{"formula": "Rb2GeB4O9", "sg": "P2_1, monoclinic", "xc": "ML-r²SCAN+rVV10", "magnetic moment [μB/atom]": 0.000}
{"formula": "ZrNb5P3", "sg": "P2_1/m, monoclinic", "xc": "ML-r2SCAN", "magnetic moment [μB/atom]": 0.000}
{"formula": "V31P32", "sg": "Pm-3m, cubic", "xc": "ML-PBEsol", "magnetic moment [μB/atom]": 0.000}
{"formula": "PtPdSn", "sg": "F-43m, cubic", "xc": "ML-r2SCAN", "magnetic moment [μB/atom]": 0.000}
{"formula": "SrCa2HfSiRu2O6", "sg": "P4/nmm, tetragonal", "xc": "ML-r2SCAN", "magnetic moment [μB/atom]": 0.000}
{"formula": "sodium cyanide", "sg": "Cmcm, orthorhombic", "xc": "ML-r2SCAN", "magnetic moment [μB/atom]": 0.000}
{"formula": "ErMnGa", "sg": "Pnma, orthorhombic", "xc": "ML-PBEsol", "remark": "4f moments left out", "magnetic moment [μB/atom]": 0.000}
{"formula": "Rb16Ge7CrF32", "sg": "P4/mmm, tetragonal", "xc": "ML-r²SCAN0", "magnetic moment [μB/atom]": 0.078}